At the ML-r2SCAN level, Sc6TiS8 (Fm-3m) shows a transverse sound speed of 4.17 km/s.

At the ML-r²SCAN+rVV10 level, CsPbCuS2 (P2/c) shows a transverse sound speed of 1.31 km/s.